Predictions of a model fitted to DFT (not calculations).

formula  symmetry  case  functional  remark  result
tetragonal InMg₅Zn₂  I4/mcm  -  ML-r2SCAN  -  modulus of rigidity 20.9 GPa
aluminum phosphide (110) contacted by cobalt distannide  -  -  ML-r2SCAN with HSE06 band edges  this method failed a lab check  Schottky barrier Φ_n 0.84 eV
Ba₂OTe(001)/aluminum(111) interface  -  -  ML-r2SCAN+rVV10  this method failed a lab check  ideal work of separation (W_sep) 0.51 J/m²
ScInO3  R-3c  interstitial O  ML-r2SCAN with HSE06 band edges  further charges may be stable  charge-state transition level (+/0) referenced to the VBM 0.87 eV
Fddd TiSi2(111) on Pca21 HfO2(100)  -  -  ML-r2SCAN+rVV10 with HSE06 band edges  this method failed a lab check  Schottky barrier Φ_n 1.61 eV
monoclinic Bi₂S₂Se₂Zn  C2  -  ML-r2SCAN and r2SCAN+rVV10  -  electronic dielectric constant 11.0
rubidium auride (110)/gallium arsenide (110) interface, fit 2  -  -  ML-r2SCAN+rVV10  this method failed a lab check  ideal work of separation (W_sep) 0.69 J/m²
glassy Ta₂O₅-WO₃-B₂O₃ (37.4 mol% WO₃ and 11.4 mol% B₂O₃, balance Ta₂O₅)  -  -  ML-r2SCAN  a learned potential made the glass  DC dielectric constant 14.9
orthorhombic Cr₃LaO₆  Pnma  -  ML-r2SCAN+U  without LO-TO splitting  highest-frequency Γ mode without LO–TO splitting 717 1/cm
silicon(110) contacted by CoZn₁₃  -  -  ML-r2SCAN with HSE06 band edges  this method failed a lab check  Schottky barrier Φ_n 0.58 eV
orthorhombic AgC₂Fe₁₅GeSc₄(001)  Cmcm  -  ML-r2SCAN  -  surface formation energy 1.97 J/m²
tetragonal Al₁₅SbSe₃₂Te₈(100)  I4̄  -  ML-r2SCAN  -  surface formation energy 0.22 J/m²
monoclinic H₂PPd₆  P2₁/m  -  ML-r2SCAN  -  E_f -0.26 eV per atom
interface of K₀.₅Na₀.₅Ta₀.₂₅Nb₀.₇₅O₃ with Ca₀.₅Ba₀.₅TiO₃ (substrate: KTaO₃(001))  -  -  an ML model of a dielectric-dependent hybrid+SOC  this method failed a lab check  E_c(Ba₀.₅Ca₀.₅TiO₃) - E_c(K₀.₅Na₀.₅Ta₀.₂₅Nb₀.₇₅O₃) 0.36 eV
Fddd TiSi2(010) on P63mc AlN(11-20)  -  -  ML-r2SCAN+rVV10 with HSE06 band edges  this method failed a lab check  Schottky barrier Φ_n 2.42 eV
Mg on 4H-SiC(000-1)  -  -  ML-r2SCAN with HSE06 band edges  this method failed a lab check  Schottky barrier Φ_n 1.36 eV